Surrogate-model predictions

- monoclinic HfO2 in P21/c, Na on Hf's site next to interstitial Cu: ML-estimated HSE complex binding energy (neutral defects, energy cost of separating the pair) 7 eV
- α-Al₂O₃, P_O–Cuᵢ pair: ML-HSE complex binding energy (P_O⁻ + Cuᵢ⁻ -> (P_O–Cuᵢ)²⁻, energy cost of separating the pair) 0.79 eV
- monoclinic ZrO2 in P21/c, P on Zr's site next to interstitial O: ML-predicted HSE complex binding energy (P_Zr⁺ + Oᵢ⁰ -> (P_Zr–Oᵢ)⁺, energy cost of separating the pair) 0.47 eV
- 4H-SiC, In_C–Mg_C pair: ML-estimated HSE complex binding energy (In_C⁰ + Mg_C⁰ -> (In_C–Mg_C)⁰, energy cost of separating the pair) 1.78 eV